Approximate values from a learned model for real and hypothetical materials (not calculations):

[ML-r2SCAN+rVV10 with HSE06 band edges] Ir(001)/LaInO₃(010) interface: n-SBH = 1.97 eV
[ML-HSE06 with spin–orbit coupling] Hg₀.₁₂₅Mg₀.₈₇₅S/ZnTe interface on a (001) ZnSe substrate (remark: this method failed a lab check): conduction band lineup (ZnTe measured from Hg₀.₁₂₅Mg₀.₈₇₅S) = 0.65 eV
[ML-DFT-HSE06] Sr₂Y₂O₅ (space group C2/m, No. 12): predicted energy gap = 5.07 eV
[ML-HSE06 with spin–orbit coupling] Si₀.₁₈₇₅Ge₀.₇₅Sn₀.₀₆₂₅/Si₀.₇₅Ge₀.₂₅ interface on a (110) Ge substrate (remark: this method failed a lab check): valence band lineup (Si₀.₁₈₇₅Ge₀.₇₅Sn₀.₀₆₂₅ measured from Si₀.₇₅Ge₀.₂₅) = 0.39 eV
[ML-r2SCAN+rVV10] amorphous 74.9HfO₂·18.2ZrO₂·7Y₂O₃ (remark: a learned potential made the glass): Young modulus = 144 GPa
[ML-r2SCAN+rVV10 with HSE06 band edges] cubic Rb₃AuO(100) grown on tetragonal CuGaSe₂(110): valence band lineup (Rb₃AuO measured from CuGaSe₂) = 0.47 eV
[ML-DFT-r2SCAN] CoTi₇O₁₆ (space group Pnma, No. 62): predicted energy gap = 0.60 eV
[ML-DFT-r2SCAN] Mg₃Zr₂ (space group I4/mmm, No. 139): predicted energy gap = 0.00 eV